Surrogate-model predictions

{"compound": "hexagonal MoN (112̄0) on top of trigonal CaI₂ (0001)", "method": "ML-estimated r2SCAN+rVV10", "remark": "this method failed a lab check: work of separation", "ideal work of separation (W_sep) [J m⁻²]": 0.47}
{"compound": "anti-ThCr2Si2-type Gd₂BiO₂ (001) on top of tetragonal AlInP₂ (112) [zincblende (110)]", "method": "ML-estimated r2SCAN+rVV10", "remark": "this method failed a lab check: work of separation", "ideal work of separation (W_sep) [J m⁻²]": 1.87}
{"compound": "Fm-3m Co(111) on Pna21 CdP2(100)", "method": "ML-estimated r2SCAN+rVV10", "remark": "this method failed a lab check: work of separation", "ideal work of separation (W_sep) [J m⁻²]": 1.65}
{"compound": "hexagonal LaCu₂ (0001) on top of rhombohedral RbPrSe₂ (0001)", "method": "ML-estimated r2SCAN+rVV10", "remark": "this method failed a lab check: work of separation", "ideal work of separation (W_sep) [J m⁻²]": 0.69}
{"compound": "hexagonal Zr₅Al₃C (0001) on top of cubic Ir (111)", "method": "ML-estimated r2SCAN+rVV10", "ideal work of separation (W_sep) [J m⁻²]": 5.08}
{"compound": "tetragonal CuAlS₂ (110) on top of cubic AlP (110)", "method": "ML-estimated r2SCAN+rVV10", "ideal work of separation (W_sep) [J m⁻²]": 1.78}
{"compound": "Mo₂N (001) with a Ca (111) overlayer", "method": "ML-estimated r2SCAN+rVV10", "remark": "this method has passed no lab check, and failed one on pairs that react", "separation work [J m⁻²]": 1.83}
{"compound": "B2 TbMg (100) on top of hexagonal GaN (112̄0)", "method": "ML-estimated r2SCAN+rVV10", "remark": "this method failed a lab check: work of separation", "ideal work of separation (W_sep) [J m⁻²]": 3.38}
{"compound": "Pm-3n Nb3Au(111) on R-3m Y2C(0001)", "method": "ML-estimated r2SCAN+rVV10", "ideal work of separation (W_sep) [J m⁻²]": 2.68}
{"compound": "Pm-3m MgPd(100) on Pm-3n Nb3Au(100)", "method": "ML-estimated r2SCAN+rVV10", "ideal work of separation (W_sep) [J m⁻²]": 3.77}
{"compound": "hexagonal YCu₅ (0001) on top of tetragonal Cu₂HgSiTe₄ (110)", "method": "ML-estimated r2SCAN+rVV10", "remark": "this method failed a lab check: work of separation", "ideal work of separation (W_sep) [J m⁻²]": 1.86}
{"compound": "orthorhombic MgB₄ (101) on top of orthorhombic Na₂PtO₂ (001)", "method": "ML-estimated r2SCAN+rVV10", "ideal work of separation (W_sep) [J m⁻²]": 1.68}
{"compound": "B2 TiTc (111) on top of cubic TiN (100)", "method": "ML-estimated r2SCAN+rVV10", "ideal work of separation (W_sep) [J m⁻²]": 2.98}
{"compound": "Pm-3m Rb3AuO(110) on P21/c Bi2O3(010)", "method": "ML-estimated r2SCAN+rVV10", "ideal work of separation (W_sep) [J m⁻²]": 0.79}
{"compound": "AlB2-type YSi₂ (101̄1) on top of cubic LaRu₂ (110)", "method": "ML-estimated r2SCAN+rVV10", "ideal work of separation (W_sep) [J m⁻²]": 3.52}
{"compound": "trigonal Sc₂C (0001) on top of tetragonal SnO₂ (101)", "method": "ML-estimated r2SCAN+rVV10", "remark": "this method failed a lab check: work of separation", "ideal work of separation (W_sep) [J m⁻²]": 5.31}
{"compound": "tetragonal NbAs (001) on top of monoclinic MoO₂ (010)", "method": "ML-estimated r2SCAN+rVV10", "ideal work of separation (W_sep) [J m⁻²]": 3.39}
{"compound": "Ir(111) on BeAl2O4(101) (olivine structure)", "method": "ML-estimated r2SCAN+rVV10", "remark": "this method failed a lab check: a work of adhesion's change between two substrates", "separation work [J m⁻²]": 1.27}
{"compound": "AlB2-type ThNi₂ (0001) on top of cubic Nb₃Ge (100)", "method": "ML-estimated r2SCAN+rVV10", "ideal work of separation (W_sep) [J m⁻²]": 4.8}
{"compound": "tetragonal BaNb₄O₆ (001) on top of tetragonal Hf₅Te₄ (110)", "method": "ML-estimated r2SCAN+rVV10", "ideal work of separation (W_sep) [J m⁻²]": 1.09}
{"compound": "P63/mcm Ta5N6(0001) on Cmcm SrSn(010)", "method": "ML-estimated r2SCAN+rVV10", "ideal work of separation (W_sep) [J m⁻²]": 1.91}
{"compound": "Fm-3m Pt(100) on Pca21 CoAsS(010)", "method": "ML-estimated r2SCAN+rVV10", "remark": "this method failed a lab check: work of separation", "ideal work of separation (W_sep) [J m⁻²]": 2.66}
{"compound": "R-3c InBO3(10-14) on P213 RuGe(100)", "method": "ML-estimated r2SCAN+rVV10", "ideal work of separation (W_sep) [J m⁻²]": 0.88}
{"compound": "cubic NiMnSb (111) on top of cubic LaMg₂ (111)", "method": "ML-estimated r2SCAN+rVV10", "ideal work of separation (W_sep) [J m⁻²]": 2.25}
{"compound": "tetragonal CaMoO₄ (001) on top of tetragonal WO₃ (001)", "method": "ML-estimated r2SCAN+rVV10", "ideal work of separation (W_sep) [J m⁻²]": 0.55}
{"compound": "Fd-3m C(111) on Immm CsO(011)", "method": "ML-estimated r2SCAN+rVV10", "ideal work of separation (W_sep) [J m⁻²]": 0.56}
{"compound": "cubic CoAl₂O₄ (100) on top of hexagonal CuAlO₂ (101̄0)", "method": "ML-estimated r2SCAN+rVV10", "ideal work of separation (W_sep) [J m⁻²]": 1.46}
{"compound": "Cd(0001) on ReO3(110) (rhenium trioxide structure)", "method": "ML-estimated r2SCAN+rVV10", "remark": "this method has passed no lab check, and failed one on pairs that react", "separation work [J m⁻²]": 0.58}
{"compound": "cubic LaZn (111) on top of monoclinic Ta₂Te₃ (201̄)", "method": "ML-estimated r2SCAN+rVV10", "ideal work of separation (W_sep) [J m⁻²]": 1.33}
{"compound": "orthorhombic PtSi (101) on top of cubic Ir (100)", "method": "ML-estimated r2SCAN+rVV10", "ideal work of separation (W_sep) [J m⁻²]": 4.27}
{"compound": "hexagonal CrSb (101̄0) on top of cubic CaSe (100)", "method": "ML-estimated r2SCAN+rVV10", "remark": "this method failed a lab check: work of separation", "ideal work of separation (W_sep) [J m⁻²]": 0.32}
{"compound": "fluorite-type NiSi₂ (111) on top of marcasite-type NiSb₂ (010)", "method": "ML-estimated r2SCAN+rVV10", "ideal work of separation (W_sep) [J m⁻²]": 1.31}